Estimates for ideal, clean interfaces

| formula | method | work of separation [J/m²] |
|---|---|---|
| P-6m2 ZrTe(10-10) on I4/mmm Y2BiO2(101) | ML-predicted r2SCAN+rVV10 | 0.75 |